Predictions of a model fitted to DFT (not simulated directly):

With ML-r2SCAN+rVV10, we obtain for Nb(110) on NbN(001) (rock salt structure) (remark: this method failed a lab check) a work of separation of 3.21 J/m².
Calculations on delafossite-type PdCoO2(01−12) covered by RuAl(110) with ML-r2SCAN+rVV10 (remark: this method failed a lab check) yield a work of separation of 2.73 J/m².
With ML-r2SCAN+rVV10, we obtain for Co2Si-type Ni2Si(100) covered by TiAl(101) (remark: this method failed a lab check) a work of separation of 3.87 J/m².
Calculations on monoclinic tungsten trioxide-type WO3(001) covered by Li(110) with ML-r2SCAN+rVV10 (remark: this method failed a lab check) yield a work of separation of 2.82 J/m².
Calculations on Si-terminated W5Si3-type Mo5Si3(110) covered by Nb(110) with ML-r2SCAN+rVV10 (remark: this method failed a lab check) yield a work of separation of 4.18 J/m².
Calculations on rhombohedral trifluoride-type AlF3(11−20) covered by Hf(0001) with ML-r2SCAN+rVV10 (remark: this method failed a lab check) yield a work of separation of 1.18 J/m².
Calculations on MnP-type IrSi(011) covered by Pt(111) with ML-r2SCAN+rVV10 (remark: this method failed a lab check) yield a work of separation of 3.79 J/m².
With ML-r2SCAN+rVV10, we obtain for Ga2O3(010) (β-gallia type) covered by Ru(0001) (remark: this method failed a lab check) a work of separation of 2.42 J/m².
Calculations on Al2O3(100) (β-gallia type) covered by Cu3Au(111) with ML-r2SCAN+rVV10 (remark: this method failed a lab check) yield a work of separation of 0.56 J/m².
Calculations on BN(110) (zinc blende type) covered by Co(0001) with ML-r2SCAN+rVV10 (remark: this method failed a lab check) yield a work of separation of 2.01 J/m².
Calculations on Bi(0001) on BaO-ended BaZrO3(001) (cubic perovskite structure) with ML-r2SCAN+rVV10 (remark: this method failed a lab check) yield a work of separation of 0.32 J/m².
With ML-r2SCAN+rVV10, we obtain for X1 oxyorthosilicate-type La2SiO5(−101) covered by Li(110) (remark: this method failed a lab check) a work of separation of 0.97 J/m².
With ML-r2SCAN+rVV10, we obtain for Sn(100) on Si3N4(0001) (β-silicon nitride structure) (remark: this method failed a lab check) a work of separation of 0.84 J/m².
Calculations on molybdenum disilicide-type MoSi2(110) covered by Sc(0001) with ML-r2SCAN+rVV10 (remark: this method failed a lab check) yield a work of separation of 3.78 J/m².
With ML-r2SCAN+rVV10, we obtain for TaN-terminated TaN(11−21) (ε-TaN type) covered by Ta(110) (remark: this method failed a lab check) a work of separation of 3.96 J/m².
With ML-r2SCAN+rVV10, we obtain for FeSi-type CoSi(110) covered by Pt(001) (remark: this method failed a lab check) a work of separation of 4.27 J/m².